Machine-learning estimates, not calculations

Task: estimate the estimated r2SCAN+rVV10 result for ThGe(100) grown on AuZn(110).
Answer: separation work 1.93 J/m2

Task: estimate the estimated r2SCAN+rVV10 result for ZnGa2O4(100) grown on cubic CdS(100).
Answer: separation work 2.02 J/m2

Q: What does estimated r2SCAN+rVV10 give for CaTi2O4(010) grown on Zr3AlN(010)?
A: The separation work is 3.1 J/m2.

Q: What does estimated r2SCAN+rVV10 give for P4/mmm MnIr(110) on F-43m ScPdSb(110) (remark: this method failed a lab check: work of separation)?
A: The separation work is 3.13 J/m2.

Task: estimate the estimated r2SCAN+rVV10 result for Pm-3m PrMg(100) on P63/mmc NiSb(10-10).
Answer: separation work 2.54 J/m2

Task: estimate the estimated r2SCAN+rVV10 result for Nb3Ge(110) grown on Ti3Ge(110).
Answer: separation work 3.96 J/m2

Task: estimate the estimated r2SCAN+rVV10 result for ZnTe(110) grown on Ba2BiSbO6(11-20).
Answer: separation work 0.59 J/m2

Q: What does estimated r2SCAN+rVV10 give for P42/mnm IrO2(101) on P63/mmc Ta3AlC2(0001)?
A: The separation work is 5.66 J/m2.

Q: What does estimated r2SCAN+rVV10 give for P63/mmc Sr(10-10) on I4/mmm MoSi2(101)?
A: The separation work is 2.1 J/m2.

Q: What does estimated r2SCAN+rVV10 give for Ti(0001) on top of YVO4(110) (remark: this method failed a lab check: a work of adhesion's change between two substrates)?
A: The ideal work of separation (W_sep) is 2.44 J/m2.

Task: estimate the estimated r2SCAN+rVV10 result for LaGa2(10-12) grown on cubic GeTe(100) (remark: this method failed a lab check: work of separation).
Answer: separation work 1.71 J/m2

Q: What does estimated r2SCAN+rVV10 give for Ta2AlC(0001) grown on CuAl2(110)?
A: The separation work is 4.11 J/m2.

Task: estimate the estimated r2SCAN+rVV10 result for Mg2PN3(100) grown on ZnAs(001).
Answer: separation work 0.85 J/m2

Task: estimate the estimated r2SCAN+rVV10 result for Pd(001) on top of TaSi2(11−21) (remark: this method has passed no lab check, and failed one on pairs that react).
Answer: ideal work of separation (W_sep) 4.41 J/m2

Task: estimate the estimated r2SCAN+rVV10 result for ZrB2(10-11) grown on TlBr(110) (remark: this method failed a lab check: work of separation).
Answer: separation work 0.97 J/m2

Task: estimate the estimated r2SCAN+rVV10 result for Ir2Si(001) grown on cubic ZnS(110) (remark: this method failed a lab check: work of separation).
Answer: separation work 1.85 J/m2

Q: What does estimated r2SCAN+rVV10 give for Sb(0001) on Bi2O3(010) (bismite structure) (remark: this method failed a lab check: a work of adhesion's change between two substrates)?
A: The ideal work of separation (W_sep) is 0.27 J/m2.

Q: What does estimated r2SCAN+rVV10 give for Bi2O2Te(103) grown on AgAlS2(101)?
A: The separation work is 0.8 J/m2.

Q: What does estimated r2SCAN+rVV10 give for MnIr(112) grown on Ir2Si(010)?
A: The separation work is 4.42 J/m2.

Task: estimate the estimated r2SCAN+rVV10 result for Rh(100) grown on V5Si3(110).
Answer: separation work 5.75 J/m2

Task: estimate the estimated r2SCAN+rVV10 result for Nb3Sn(100) grown on InAs(100) (remark: this method failed a lab check: work of separation).
Answer: separation work 2.49 J/m2

Task: estimate the estimated r2SCAN+rVV10 result for Al3Sc(111) on top of LiGaO2(010) (remark: this method failed a lab check: a work of adhesion's change between two substrates).
Answer: ideal work of separation (W_sep) 1.78 J/m2

Task: estimate the estimated r2SCAN+rVV10 result for NiB(111) grown on ZrS2(0001) (remark: this method failed a lab check: work of separation).
Answer: separation work 0.42 J/m2

Task: estimate the estimated r2SCAN+rVV10 result for Cs2HgO2(110) grown on Si(100).
Answer: separation work 1.62 J/m2